C₁₁H₁₂O₂ in P1̄, no. 2 by ML-r²SCAN and r²SCAN+rVV10 -> static dielectric constant κ 3.77
HfZrMg₂N₄ in Pmn2₁, no. 31 by ML-r²SCANh -> static dielectric constant κ 12.0
CaTlBr₃ in Pnma, no. 62 by ML-r²SCAN and r²SCAN+rVV10 -> static dielectric constant κ 11.5
Be2AsI in I-42d by ML-r²SCAN and r²SCAN+rVV10 -> static dielectric constant κ 8.5
Mg2SiO4 in Fd-3m by ML-r²SCAN0 -> static dielectric constant κ 7.3
Ag₂MgGeSeS₃ in P1, no. 1 by ML-r2SCAN -> static dielectric constant κ 8.7
NiBaCaH₄ in P2₁3, no. 198 by ML-r2SCAN -> static dielectric constant κ 17.8
CaLa2ZrSe6 in P21/c by ML-r²SCAN+rVV10 and HSE06 -> static dielectric constant κ 21.9
ZrSrTeO₆ in P3̄1c, no. 163 by ML-r²SCAN and r²SCAN+rVV10 -> static dielectric constant κ 10.9
SnNi₃O₅ in P1̄, no. 2 by ML-r²SCAN and r²SCAN+rVV10 -> static dielectric constant κ 11.1
NiZnLa₂O₆ in R3̄, no. 148 by ML-r²SCAN+U -> static dielectric constant κ 27.2
NbTa₃CaO₁₁ in Pca2₁, no. 29 by ML-r2SCAN -> static dielectric constant κ 60.0